Surrogate-model predictions

ML-estimated HSE06 gives Si-site Li paired with Si-site B in β-N₄Si₃ (space group P6₃/m, No. 176) a binding energy (positive if they attract) (B_Si(-1) + Li_Si(-3) → B_Si–Li_Si(-4)) of -1.6 eV.

surrogate HSE06 gives interstitial Cu paired with interstitial Co in monoclinic HfO₂ (remark: shallow levels aren't counted) a transition level above valence band (+3/+2) of 2.49 eV.

surrogate r2SCAN predicts that Te hopping between interstitial positions in La₂O₃ (space group P3̄m1, No. 164) (hexagonal, q=+6) has a migration barrier of 2.19 eV.

ML-predicted HSE06 predicts that Si-site Cd paired with Si-site Al in α-quartz O₂Si has a binding energy (positive if they attract) (Fermi level at mid-gap) of -1.4 eV.

surrogate HSE06 gives Al-site Ge paired with Al-site Fe in alpha-Al₂O₃ (space group R3̄c, No. 167) a binding energy (positive if they attract) (Fe_Al(-2) + Ge_Al(-2) → Fe_Al–Ge_Al(-4)) of -0.55 eV.

surrogate HSE06 predicts that Mg on C's site next to vanadium (V, which isn't a vacancy) on C's site in C (space group Fd-3m) has a binding energy (positive if they attract) (Mg_C(-1) + vanadium_C(+1) → Mg_C–vanadium_C(0)) of 4.4 eV.

surrogate HSE06 gives interstitial Li paired with a substitutional Pd dopant in diamond cubic Si (space group Fd3̄m, No. 227) a binding energy (positive if they attract) (between neutral defects) of 0.97 eV.

estimated HSE06 predicts that Ga-site Ti paired with Ga-site Cu in wurtzite GaN has a binding energy (positive if they attract) (Cu_Ga(0) + Ti_Ga(+1) → Cu_Ga–Ti_Ga(+1)) of 0.21 eV.

surrogate r2SCAN predicts that Zn migration by the interstitial mechanism in ZrO2 (space group P42/nmc) (tetragonal, charge +2) has a migration barrier of 1.71 eV.

ML-HSE06 predicts that interstitial Cr paired with a substitutional Te dopant in diamond-cubic Ge (space group Fd3̄m, No. 227) has a binding energy (positive if they attract) (between neutral defects) of 0.49 eV.

ML-r2SCAN gives vacancy-mediated Ni diffusion on the Al sublattice in AlN (space group P6₃mc, No. 186) (wurtzite, q=-2) a migration barrier of 2.48 eV.

ML-predicted HSE06 predicts that Ga-site Y paired with Ga-site Re in zinc-blende GaSb (space group F4̄3m, No. 216) (remark: shallow levels aren't counted) has a transition level above valence band (+2/+1) of 0.07 eV.